Estimated by a model fitted to DFT

Crystal, Symmetry, System, Theory, Remark, Result
alpha-quartz silicon(IV) oxide, -, Ge–C complex (Ge(Si)–C(i)), ML-hybrid DFT (HSE06), shallow levels aren't counted, (0/-) CTL above the VBM 5.28 eV
indium gallium zinc oxide (InGaZnO4), P2/m, "Al–Ba complex (Al(Ga)–Ba(Zn)), an ordered alloy", ML-predicted hybrid DFT (HSE06), shallow levels aren't counted, (2+/+) CTL above the VBM 0.14 eV
wurtzite aluminium nitride, -, complex formed by Hf substituting for Al and interstitial vanadium, ML-hybrid DFT (HSE06), shallow levels aren't counted, (2+/+) CTL above the VBM 3.32 eV
monoclinic zirconium oxide, P2_1/c, F–Li complex (F(i)–Li(i)), estimated hybrid DFT (HSE06), shallow levels aren't counted, (+/0) CTL above the VBM 1.08 eV
BN, F-43m, "Ag on B's site next to interstitial vanadium (V, which isn't a vacancy)", ML-predicted hybrid DFT (HSE06), shallow levels aren't counted, (2+/+) CTL above the VBM 1.49 eV
4H-carborundum, -, N–Cl complex (N(C)–Cl(i)), estimated hybrid DFT (HSE06), shallow levels aren't counted, (2+/0) CTL above the VBM 1.69 eV
β-trisilicon tetranitride, -, Fe–Y complex (Fe(Si)–Y(Si)), ML-estimated hybrid DFT (HSE06), shallow levels aren't counted, (-/2-) CTL above the VBM 2.03 eV
rhombohedral lanthanum aluminum oxide, R-3c, Ag–Mg complex (Ag(Al)–Mg(Al)), estimated hybrid DFT (HSE06), shallow levels aren't counted, (2+/+) CTL above the VBM 0.12 eV